Approximate values from a learned model for real and hypothetical materials (not calculations):

* SrMg₃As₂ [C2/m], Va_Sr⁰ center, strontium chemical potential at its upper limit: ML-DFT (r2SCAN) ΔE_f 2.11 eV
* amorphous Zn80As12P8 oxide: ML-r2SCAN+rVV10 (remark: a learned potential made the glass) formation energy per atom -1.73 eV atom⁻¹
* Mo4N2H [P-3m1]: ML-r2SCAN, from the Fermi surface directionally averaged Drude plasma energy 5.11 eV
* Fm-3m LiBr(100) on Pca21 ZrO2(110): ML-r2SCAN+rVV10 with HSE06 band edges ΔE_v (LiBr relative to ZrO₂) 0.80 eV
* Sr₂Co(BO₃)₂(001) slab [C2/m], from the bulk band edges: ML-r2SCAN+U IP 3.92 eV
* SrBiS₂O₈ [F222]: ML-r2SCAN+U ΔE_f -1.95 eV atom⁻¹
* Sr₂TiO₃F₂ [P4/nmm], Va_Ti center, in the growth limit that most favours this defect: ML-r2SCAN with HSE06 band edges (remark: further charges may be stable) defect formation energy E^f for a mid-gap Fermi level 3.53 eV
* Cu2NiSi [Cmce]: ML-DFT (r2SCAN) intraband plasma frequency 5.23 eV
* ZnP2N4 [C2/m], at 300 K: ML-DFT (r2SCAN) isotopically pure lattice thermal conductivity 12.7 W m⁻¹ K⁻¹
* Zr₃TaSi₅P₄Pt₁₅ [P6̄m2]: ML-DFT (r2SCAN) ΔE_f -0.85 eV atom⁻¹
* ZrGa₂(010) slab [Cmmm]: ML-DFT (r2SCAN) surface energy 1.33 J m-2
* B2TiO5 [Pnma], neutral B vacancy, B-rich: ML-DFT (r2SCAN) ΔE_f 9.31 eV
* amorphous Sc0.8Ga0.2O1.5 on SiGe3: ML-r2SCAN with hybrid band edges (remark: a learned potential made the glass; this method failed a lab check) conduction band offset (CBO, Sc₀.₈Ga₀.₂O₁.₅ relative to SiGe₃) 2.15 eV
* NaMnGaO₄ [Pnma]: ML-r2SCAN+U effective mass of electrons 1.66 m0
* K₄Li₄Ta₂CO₁₁ [I4̄]: ML-r2SCANh (remark: without LO-TO splitting) highest Γ-point phonon frequency 1300 cm⁻¹
* Ti₈Nb₂Mo₂₂N₃₃ [C2]: ML-DFT (r2SCAN) estimated bandgap 0.00 eV
* Sn₀.₈₄Al₀.₀₉Si₀.₀₇O₁.₉₆ glass: ML-r2SCAN+rVV10 (remark: a learned potential made the glass) formation energy per atom -1.91 eV atom⁻¹
* LaEuMg₄ [F4̄3m]: ML-r2SCAN+rVV10 ΔE_f -0.13 eV atom⁻¹
* C2Te2F6 [P21/c], neutral F vacancy, F-rich: ML-r2SCAN+rVV10 ΔE_f 3.56 eV
* magnesium ultraphosphate(010) slab [P2₁/c]: ML-DFT (r2SCAN) IP 8.76 eV
* niobium metal, Al at infinite dilution: ML-DFT (r2SCAN) heat of solution with respect to the pure elemental solute -0.75 eV
* Au(111) on B-ended Mo2B(001) (CuAl2 structure): ML-r2SCAN+rVV10 (remark: this method failed a lab check) reversible work per unit area to separate the interface into two free surfaces 2.71 J m-2
* Cs₃NaZn₂Cl₈(001) slab [C2/m]: ML-r2SCAN+rVV10 IP 6.65 eV
* zirconium dioxide [P2₁/c], Sr_Zr center: ML-hybrid DFT (HSE06) (remark: further charges may be stable) trap level E_t − E_v (0/-1) 0.72 eV
* ML GaTe/As(011̄2): ML-r2SCAN+rVV10 work of separation without relaxation 0.28 J m-2
* C2/m Ga₂O₃(100) with a P2₁/c SrBiO₃(101̄) overlayer, lattice match 2: ML-r2SCAN+rVV10 with HSE06 band edges ΔE_v (SrBiO₃ relative to Ga₂O₃) 2.04 eV
* Zr₀.₇₆Ta₀.₁₃La₀.₁₁O₂.₀₁ glass: ML-r2SCAN+rVV10 (remark: a learned potential made the glass) volumetric mass density 6.01 g cm⁻³
* RbSbH₂Cl₈ [P1̄], Ba_Rb center: ML-hybrid DFT (HSE06) (remark: further charges may be stable) trap level E_t − E_v (+1/0) 2.58 eV
* BePtI₆(100) slab [P1̄]: ML-DFT (r2SCAN) IP 6.24 eV
* ZrRhP [Pnma]: ML-DFT (r2SCAN) intraband plasma frequency 1.00 eV
* Zn₀.₄₃₇₅Cd₀.₁₂₅Mg₀.₄₃₇₅S₀.₁₂₅Se₀.₈₁₂₅Te₀.₀₆₂₅/In₀.₂₅Al₀.₇₅As₀.₃₇₅P₀.₆₂₅ heterojunction grown on InP(001): ML-HSE06 + SOC (remark: this method failed a lab check) ΔE_c (In₀.₂₅Al₀.₇₅As₀.₃₇₅P₀.₆₂₅ relative to Zn₀.₄₃₇₅Cd₀.₁₂₅Mg₀.₄₃₇₅S₀.₁₂₅Se₀.₈₁₂₅Te₀.₀₆₂₅) -0.04 eV
* Na₃MgN [P4/nmm]: ML-r2SCAN+rVV10 G 12.1 GPa